Provenance: each value below was estimated by a machine-learned model emulating the named method, and none was calculated or measured. Some random noise has been added.

ML-r2SCAN+rVV10 predicts the relaxed film-substrate work of separation for the Ag(111)/molybdenum disilicide-type WSi2(001) junction incorporating 2.4 atoms of Ti per square nanometre (remark: this method has passed no lab check, and failed one on pairs that react) to be about 2.3 J/m².
The ML-r2SCAN+rVV10 result for the relaxed work of adhesion of In(101) bonded to rock salt-type VC(001) with N at a dose of 4.7e14 cm^-2 in between (remark: this method has passed no lab check, and failed one on pairs that react) is about 1.28 J/m2.
If you need the interfacial work of separation for Y-ended YB2(11-21) (aluminium diboride structure) covered first with 9.1e14 H atoms per square centimetre and then with RuAl(110) (remark: this method has passed no lab check, and failed one on pairs that react), ML-r2SCAN+rVV10 gives 2.3 J/m².
[ML-r2SCAN+rVV10] The relaxed separation energy per unit area for rutile-type SnO2(110) coated with Cu(001), with 5.8e14 atoms/cm² of F at the boundary (remark: this method failed a lab check: a work of adhesion's change between two substrates) is 1.9 J/m2.
ML-r2SCAN film-substrate work of separation (including relaxation, with the impurity remaining on the surface where it is more stable) for B-ended aluminium diboride-type NbB2(0001) covered first with 9.0 O atoms per square nanometre and then with Au(001) (remark: not checked against measurements): 0.3 J/m².
Applied to the Pd(111)/ZrO2(111) (baddeleyite structure) junction incorporating Cl impurities at 3.0e14 cm⁻² (remark: not checked against measurements), ML-r2SCAN gives the relaxed interfacial work of separation as about 0.0 J/m².
This section concerns a film of Sn(100) on Nb2O5(111) (B-type pentoxide structure) with 2.0e14 atoms/cm² of H at the interface (remark: this method failed a lab check: a work of adhesion's change between two substrates), whose relaxed separation work in ML-r2SCAN+rVV10 is 0.7 J/m2.
Based on ML-r2SCAN, the relaxed work of adhesion for a film of Ni(111) on rock salt-type VN(110) with C impurities at 8.4e14 cm⁻² at the interface (remark: not checked against measurements) is estimated at 3.3 J/m2.
Note on Rh(111) in contact with X1 oxyorthosilicate-type La2SiO5(100) across an interface containing N at an areal density of 5.7 nm^-2 (remark: this method failed a lab check: a work of adhesion's change between two substrates): relaxed separation work (lower of the values for leaving the impurity on the film or on the substrate) with ML-r2SCAN+rVV10 is 0.8 J/m².
Within the ML-r2SCAN approximation, the interfacial work of separation for the Os(0001)/B-type pentoxide-type Nb2O5(111) interface after the addition of Mn at a dose of 4.0e14 cm^-2 (remark: not checked against measurements) takes the value 1.8 J/m2.
With the ML-r2SCAN functional, the relaxed work of adhesion for the CuPd(110)-on-bixbyite-type In2O3(110) interface carrying Al at 8.3 atoms per nm² (remark: not checked against measurements) works out to 2.80 J/m2.
